Values estimated by a neural network for real and hypothetical materials (not first-principles results)

monoclinic HfRh₂Sb₂Ti (space group Pm) by ML-r2SCAN meta-GGA => hole effective mass m_h* 0.8 m_e
orthorhombic DyKS₄Si (space group P2₁2₁2₁) by ML-r2SCAN+rVV10 => hole effective mass m_h* 1.6 m_e
triclinic F₈Li₃Ni₃Ru (space group P1̄) by ML-r2SCAN+U => hole effective mass m_h* 8 m_e
triclinic O₈P₂Rb₂Zr (space group P1̄) by ML-r2SCAN meta-GGA => hole effective mass m_h* 14 m_e